Within ML-r2SCAN, SiGa8Al5 (I-4) is found to have a least unscreened plasma energy over polarisations of 4.45 eV.
Y3Fe4Al2 (C2/m) was studied in ML-r2SCAN, where its least unscreened plasma energy over polarisations equals 1.66 eV.
Within ML-r2SCAN, tetragonal Cu<sub>5</sub>Ni<sub>3</sub> (No. 123) is found to have a least unscreened plasma energy over polarisations of 5.87 eV.
Within ML-r2SCAN, monoclinic Sc<sub>4</sub>Pd<sub>2</sub>Pt (No. 15) is found to have a least unscreened plasma energy over polarisations of 2.18 eV.
orthorhombic Ba<sub>3</sub>MnRuAu<sub>4</sub> (No. 65) was studied in ML-r2SCAN, where its least unscreened plasma energy over polarisations equals 1.89 eV.
tetragonal BaIrPdAl<sub>2</sub> (No. 129) was studied in ML-r2SCAN, where its least unscreened plasma energy over polarisations equals 2.94 eV.
hexagonal Au<sub>2</sub>HfZn (No. 194) was studied in ML-r2SCAN, where its least unscreened plasma energy over polarisations equals 3.33 eV.
cubic Zr<sub>4</sub>Mo<sub>2</sub>Pd<sub>3</sub>Rh<sub>5</sub> (No. 215) was studied in ML-r2SCAN, where its least unscreened plasma energy over polarisations equals 2.96 eV.
Within ML-r2SCAN, monoclinic YPt<sub>8</sub>In<sub>2</sub> (No. 12) is found to have a least unscreened plasma energy over polarisations of 3.06 eV.
orthorhombic strontium digermanide (No. 65) was studied in ML-r2SCAN, where its least unscreened plasma energy over polarisations equals 2.68 eV.
Within ML-r2SCAN, hexagonal Sc<sub>3</sub>Ni<sub>11</sub>Rh<sub>4</sub> (No. 194) is found to have a least unscreened plasma energy over polarisations of 2.73 eV.
Within ML-r2SCAN, orthorhombic CaLa<sub>2</sub>Au (No. 63) is found to have a least unscreened plasma energy over polarisations of 2.09 eV.